These calculated values have been blurred a little, so none is exact

Task: estimate the approximate HSE06 result for B on the Al site paired with a N_i interstitial in wurtzite AlN [P63mc].
Answer: pair binding energy at total charge +2 2.12 eV

Task: estimate the approximate HSE06 result for a nearest-neighbor pair of titanium on the hafnium site and a C_O substitution in polar orthorhombic HfO2.
Answer: binding energy associated with C_O(-2) + Ti_Hf(-2) → C_O–Ti_Hf(-4) -1.04 eV

Task: estimate the approximate r2SCAN result for vanadium migration by the interstitial mechanism in LiTaO3 [R3c] (rhombohedral, charge +2, unpaired electrons: 3).
Answer: barrier to long-range migration in three dimensions 2.37 eV

Q: What does approximate r2SCAN give for vacancy-mediated O_C (V_C partner) in rock-salt TaC?
A: The diffusion barrier (in all three dimensions) is 3.19 eV.

Q: What does approximate HSE06 give for Al on Si's site next to Si on Hf's site in hafnon, HfSiO4 (remark: Al_Si–Si_Hf can rearrange into a lower defect)?
A: The association energy for Al_Si(0) + Si_Hf(0) → Al_Si–Si_Hf(0) is 0.77 eV.

Task: estimate the approximate HSE06 result for a nearest-neighbor pair of Ge replacing a Si atom and an As_Si substitution in diamond cubic Si [Fd-3m].
Answer: binding energy associated with As_Si(+1) + Ge_Si(0) → As_Si–Ge_Si(+1) 0.09 eV

Q: What does approximate HSE06 give for a nearest-neighbor pair of a vacant Sc site and N at an O site in cubic Sc2O3 [Ia-3]?
A: The binding energy (positive if they attract) (N_O(+1) + v_Sc(0) → N_O–v_Sc(+1)) is 5.06 eV.

Q: What does approximate HSE06 give for interstitial F next to interstitial F in fluorite CaF2?
A: The binding energy (positive if they attract) (Fermi level at the conduction band's bottom) is -0.05 eV.

Q: What does approximate HSE06 give for the N vacancy in cubic BN (remark: v_N(-3) can rearrange into a lower defect; v_N(-3) has rearranged away from the named sites; v_N can rearrange into a lower defect; at or just beyond a band edge in HSE06)?
A: The (-1/-3) level measured from the valence band maximum is 5.6 eV.

Q: What does approximate HSE06 give for the F_O-V_O pair in wurtzite BeO?
A: The 0/-1 level below the conduction band minimum is 2.03 eV.

Q: What does approximate HSE06 give for a F interstitial beside Mn substituting for Ga in wurtzite GaN [P63mc] (remark: Mn_Ga–F_i can rearrange into a lower defect)?
A: The transition level for +2/+1 relative to the VBM is 0.22 eV.

Q: What does approximate HSE06 give for a complex of N replacing an O atom and Si substituting for In in bixbyite In2O3 [Ia-3] (remark: the host may rearrange around N_O–Si_In(+2))?
A: The binding energy of the pair in charge state +2 is 1.08 eV.